Within ML-r²SCAN, MnNb2 [P4_2/nmc, #137] is found to have a vibrational energy at 0 K of 33.4 meV per atom.
Within ML-r²SCAN, Sn3Ag4MgY2 [P-4m2, #115] is found to have an atomization energy per atom of 3.47 eV/atom.
Mg2Ge [Fm-3m, #225] was studied in ML-r²SCAN, where its hole polaron binding energy equals 12.0 meV.
Within ML-r²SCAN, ZnPt3O7 [Pmn21] is found to have a modulus of elasticity of 162 GPa.